Approximate values from a learned model (not first-principles results):

YAuSnTe3 in P21/m, neutral Y vacancy, Y-rich
functional: ML-r2SCAN
formation energy E_f: 5.2 eV

WSiO4 in Cmmm, orthorhombic, neutral oxygen vacancy (VO), in the oxygen-rich limit
functional: ML-r²SCAN+U
formation energy E_f: 5.9 eV